| Formula | Space group | Functional | Interband ε2 at 2 eV |
|---|---|---|---|
| Y2Ta3Ti25V10 | P3m1 | ML-r2SCAN | 25 |
| Ca3Y5Sc6PtSe9 | P63/mmc | ML-r2SCAN | 7 |
| La6Sn2Ge5Pt5 | Pm-3 | ML-r2SCAN | 17 |
| Ca3LaMgZn3Pd4 | P3m1 | ML-r2SCAN | 10 |
| Pd3Cu2Al | P4/mmm | ML-r2SCAN | 15 |
| LaFeAgAsP2 | P4/nmm | ML-r2SCAN | 15 |
| LaZn3Ni6Sb8Ir2 | P-4m2 | ML-r2SCAN | 19 |
| Sc5TiAu6 | Immm | ML-r2SCAN | 7 |
| ZrNi2Au12S9 | Pmm2 | ML-r2SCAN+rVV10 | 9 |
| Rh2Pt5Cu | I4/mmm | ML-r2SCAN | 26 |
| Nb2Ru3Sn | Cmmm | ML-r2SCAN | 29 |
| Hf5Ru4Pt | I4/mmm | ML-r2SCAN | 17 |
| Sr2Ca7Cu3Pt | P-3m1 | ML-r2SCAN | 6.4 |
| TaIrP | Pnma | ML-r2SCAN | 21 |
| Ir6Si2P | C2/m | ML-r2SCAN | 23 |
| ZrCuLa3 | P21/m | ML-r2SCAN | 23 |